Values estimated by a neural network for real and hypothetical materials (not first-principles results)

Task: estimate the ML-DFT (r2SCAN) result for the (10-10) surface of Tm2Zr2Al2Ge3 in P63/mmc.
Answer: surface energy 1.43 J/m2

Q: What does ML-DFT (r2SCAN) give for a (101)-oriented Al₉Co₁₂Si₃Rh₄ surface in I4/mmm?
A: The surface energy is 2.46 J/m2.